largely disordered Hf3Zn deposited on HfO2, interfacial oxygen 4.5 nm⁻² was studied in ML-r2SCAN (remark: a learned potential made the glass; this method failed a lab check), where its effective work function (EWF) equals 3.57 eV.
a-Ti0.53Si0.47O2 was studied in ML-r2SCAN+rVV10 (remark: a learned potential made the glass), where its formation energy equals -3.11 eV per atom.
rock-salt CdO(100) on hexagonal GaN(10-10) was studied in ML-r2SCAN+rVV10 with HSE06 band edges, where its valence band offset E_v(film) − E_v(substrate) equals -0.63 eV.
Within ML-DD-RSH-CAM, a fluorine vacancy (V_F) in zinc titanium fluoride ZnTiF6 (R-3, No. 148) (remark: further charges may be stable) is found to have an acceptor ionization energy (0/1−) of 8.77 eV.